Surrogate-model predictions

Formula & Functional & Remark & Work of separation W$_{sep}$ [J m-2] \\
\hline
orthorhombic Rb$_2$PtS$_2$(011)/orthorhombic KAs(001) interface & estimated r2SCAN+rVV10 & - & 0.4 \\
cubic V$_3$Sn(100)/body-centered cubic Nb(100) interface & estimated r2SCAN+rVV10 & - & 4.2 \\
tetragonal WSi$_2$(110)/cubic InAs(111)A interface & estimated r2SCAN+rVV10 & this method failed a lab check: work of separation & 1.7 \\
rutile-type IrO$_2$(100)/cubic YIr$_2$(110) interface & estimated r2SCAN+rVV10 & - & 4 \\
orthorhombic HfGeTe$_4$(010)/tetragonal ZnSnP$_2$(110) interface & estimated r2SCAN+rVV10 & - & 0.4 \\
Cu(001)–Mo$_2$C(110) interface & estimated r2SCAN+rVV10 & this method has passed no lab check, and failed one on pairs that react & 3.4 \\
3C-Ag(110)/B2 NdCd(100) interface & estimated r2SCAN+rVV10 & - & 2.2 \\
tetragonal ZrH$_2$(112)/orthorhombic VB(111) interface & estimated r2SCAN+rVV10 & - & 3.1 \\
cubic LaMg(110)/cubic NbC(100) interface & estimated r2SCAN+rVV10 & - & 2.1 \\
hexagonal YSi$_2$(10$\bar{1}$0)/monoclinic TiS$_3$(001) interface & estimated r2SCAN+rVV10 & this method failed a lab check: work of separation & 0.3 \\
HfO$_2$(010) [Pbca]/orthorhombic perovskite YScO$_3$(110) interface & estimated r2SCAN+rVV10 & - & 3 \\
cubic Laves phase MgCu$_2$(111)/hexagonal NbSi$_2$(0001) interface & estimated r2SCAN+rVV10 & - & 4.2 \\
cubic LuMg(100)/rhombohedral Y$_2$C(10$\bar{1}$4) interface & estimated r2SCAN+rVV10 & - & 2.4 \\
tetragonal Sn(100)/cubic SiGe(110) interface & estimated r2SCAN+rVV10 & this method failed a lab check: work of separation & 1.5 \\
cubic Ir$_3$Ge$_7$(100)/tetragonal InGaSb$_2$(001) [zincblende (100)] interface & estimated r2SCAN+rVV10 & this method failed a lab check: work of separation & 1.5 \\
orthorhombic Ag$_3$Sn(001)/rutile-type IrO$_2$(100) interface & estimated r2SCAN+rVV10 & - & 1.7 \\
cubic Ir(110)/tetragonal BaSrTi$_2$O$_6$(110) [perovskite (100)] interface & estimated r2SCAN+rVV10 & this method failed a lab check: work of separation & 2.1 \\
tetragonal Zr$_3$Ge(100)/tetragonal NbAs(001) interface & estimated r2SCAN+rVV10 & - & 3.8 \\
Ca(111)–Zr-terminated CaZrO$_3$(010) interface & estimated r2SCAN+rVV10 & this method failed a lab check: a work of adhesion's change between two substrates & 1.4 \\
Pm-3m CuAu3(110) on P213 ZrOS(110) & estimated r2SCAN+rVV10 & this method failed a lab check: work of separation & 1.3 \\
D8m W$_5$Si$_3$(100)/Chevrel-phase Mo$_3$Te$_4$(10$\bar{1}$1) interface & estimated r2SCAN+rVV10 & - & 1.8 \\
Fm-3m NiSi2(110) on P4/mmm CoPt(001) & estimated r2SCAN+rVV10 & - & 4.1 \\
rhombohedral ZnSnF$_6$(01$\bar{1}$2)/palmierite-type Ba$_3$P$_2$O$_8$(0001) interface & estimated r2SCAN+rVV10 & - & 0.3 \\
tetragonal CuInS$_2$(110)/monoclinic TiS$_3$(10$\bar{1}$) interface & estimated r2SCAN+rVV10 & - & 0.3 \\